Learned estimates of DFT results for materials that may not exist (not first-principles results)

Crystal, Theory, Remark, Electron injection barrier [eV]
a-Ti0.9Y0.1O1.95/GaN gate stack, ML-r2SCAN with hybrid band edges, a learned potential made the glass; this method failed a lab check, 0.66